ML-HSE06, on the structure from r²SCAN+rVV10 gives As1 Hg1 P1 Te2 W1 (P3m1) an electronic contribution to the relative permittivity at the HSE06 level of 16.9.

ML-DFT (r2SCAN) predicts that RbLi2Re3O12 (P42/nmc) has an ε∞ of 2.59.

ML-hybrid DFT (HSE06) predicts that CsC2AsH6S2 (C2/c) has an ε∞ of 2.99.

ML-hybrid DFT (HSE06) gives F6 Ni1 O4 Zr3 (Fm-3m) an ε∞ of 3.52.